# Approximate values from a learned model for known or invented materials

Calculations on HfRh4Zn2 in Cmmm with ML-r²SCAN yield a universal anisotropy index of 0.8.

Calculations on orthorhombic C4H10INO in Pmn21 with ML-r²SCAN yield a universal anisotropy index of 0.9.

With ML-r²SCAN+U, we obtain for orthorhombic Sr4Zn2O7 in Cmce a universal anisotropy index of 0.14.

With ML-r²SCAN, we obtain for tetragonal V2MoSi in P42/mmc a universal anisotropy index of 0.11.

With ML-r²SCAN+U, we obtain for triclinic SrCdCr(PO4)2 in P-1 a universal anisotropy index of 0.8.

Calculations on tetragonal Zr3Pt2S in P4/mmm with ML-r²SCAN yield a universal anisotropy index of 1.7.

Calculations on monoclinic ordered Hg0.5Mg0.5SnSe2 in P2/m with ML-r²SCAN yield a universal anisotropy index of 0.8.

Calculations on La3Os in R-3c with ML-r²SCAN yield a universal anisotropy index of 0.5.